Within ML-r2SCAN, Al3Te5 [P21/c] is found to have a ΔE_f of -0.48 eV/atom.

Within ML-r2SCAN, tetragonal RbCoOS(001) [P4/nmm, No. 129] is found to have an ionisation energy of 2.32 eV.

tetragonal SrRhNiGe₂ [I-4m2, No. 119] was studied in ML-r2SCAN, where its ω_p equals 4.20 eV.

Within ML-r2SCAN, monoclinic Be₃Si₁₅PtO₃₅ [C2, No. 5] is found to have a Tr(κ_L)/3 of the isotopically pure material at 300 K (BTE, r2SCAN functional) of 3.6 W/(m K).

amorphous Si47Ta45Ti8 oxide was studied in ML-r2SCAN (remark: a learned potential made the glass), where its static relative permittivity equals 9.5.

tetragonal V₅MnSi₂ [P-4m2, No. 115] was studied in ML-r2SCAN, where its ω_p equals 2.49 eV.

Within ML-r²SCAN+rVV10, CoAl(110) on TaB(111) (CrB structure) (remark: this method failed a lab check) is found to have a W_sep of 4.26 J m⁻².

tetragonal Mo₈W [I4/mmm, No. 139] was studied in ML-r²SCAN+rVV10, where its shear modulus equals 134 GPa.

Within ML-r2SCAN, Fe and Cr on each other's sites in CrFe3B4 [Pm] (charge: 0) is found to have an antisite pair formation energy (nearby sites) of 0.07 eV.

Within ML-r²SCAN with HSE06 band edges, the H-terminated diamond(111)/Mo₂B interface (remark: this method failed a lab check) is found to have a φ_Bn of 4.56 eV.

Within ML-r²SCAN+U, tetragonal RaLaNiAmO₆ [I-4, No. 82] is found to have a conduction-band effective mass of 7.2 m0.

Within ML-r²SCAN+rVV10, Fm-3m PbS(111) deposited on Fd-3m Ge(111) (remark: this method failed a lab check) is found to have a W_sep of 0.78 J m⁻².

MgAl2As2Se [Imm2] was studied in ML-HSE06, where its predicted band-gap energy equals 2.47 eV.

Within an ML model of a dielectric-dependent hybrid + SOC, the AgTaO₃/PbZrO₃ heterojunction on a (001) KTaO₃ substrate (remark: this method failed a lab check) is found to have a CBO (PbZrO₃ − AgTaO₃) of 0.19 eV.

HgZn4Te5 [P3m1] was studied in ML-r²SCAN+rVV10, where its Tr(κ_L)/3 of the isotopically pure material at 300 K (BTE, r2SCAN functional) equals 2.80 W/(m K).

the Ge(110)/Nb₃Au interface was studied in ML-r²SCAN with HSE06 band edges (remark: this method failed a lab check), where its φ_Bn equals 0.53 eV.

orthorhombic Na₂ScSbSe₂S₂ [Pnma, No. 62] was studied in ML-r²SCAN+rVV10, where its ΔE_f equals -1.31 eV/atom.

Within ML-r²SCAN+rVV10 with HSE06 band edges, a P6₃/mmc Zr(0001)/Pnma MgB₄(001) Schottky contact (remark: this method failed a lab check) is found to have a φ_Bn of 0.76 eV.

Within ML-r²SCAN with HSE06's shift, amorphous As₁₈S₁₅Sb₄₁Se₂₆ (remark: a learned potential made the glass; this method failed a lab check) is found to have a predicted Tauc-plot optical bandgap of 0.87 eV.

Within ML-r2SCAN, trigonal MgSi₁₀C₁₀ [P3m1, No. 156] (temperature: 300) is found to have a Tr(κ_L)/3 of the isotopically pure material at 300 K (BTE, r2SCAN functional) of 138 W/(m K).

Within ML-HSE06, a Dy-on-Cd substitution (Dy(Cd)) in stannite Ag₂CdSnS₄ (remark: further charges may be stable; 4f levels left out) is found to have a trap level E_t − E_v (+/0) of 1.29 eV.

Within ML-r²SCAN with HSE06 band edges, the diamond(001)/Pd₃P interface (remark: this method failed a lab check) is found to have a φ_Bn of 4.37 eV.

hexagonal BaZn₂(BO₃)₂ [P6₃mc, No. 186] was studied in ML-r2SCAN, where its B_0 equals 90 GPa.

Sr(111)/Ca-terminated CaSnO₃(010) (orthorhombic perovskite type) was studied in ML-r²SCAN+rVV10 (remark: this method failed a lab check), where its W_sep equals 1.17 J m⁻².